Estimated by a model fitted to DFT

As in interstitial configuration carrying total charge +3 in C (diamond-cubic) was studied in surrogate HSE06, where its migration enthalpy equals 3.26 eV. The O monovacancy with the Hf interstitial as its nearest neighbour in monoclinic HfO2 was studied in surrogate HSE06 (remark: shallow levels aren't counted), where its ε(+3/+2) referenced to the valence band edge equals 3.44 eV.